amorphous Si67B16Ge9Al8 oxide / ML-r2SCAN with HSE06's shift (remark: a learned potential made the glass; this method failed a lab check) / estimated Tauc gap 6.43 eV
a-Ta0.71Ba0.13Si0.11Ge0.05O2.23 / ML-r2SCAN with HSE06's shift (remark: a learned potential made the glass; this method failed a lab check) / estimated Tauc gap 4.81 eV